Surrogate-model predictions

alpha-quartz SiO2 (P3221), C on O's site next to a vacancy of Si
functional: ML-estimated DFT-HSE06
pairing energy for (C_O-Vac_Si)²⁻ formed from C_O⁰ + Vac_Si²⁻ (positive = bound): 5.29 eV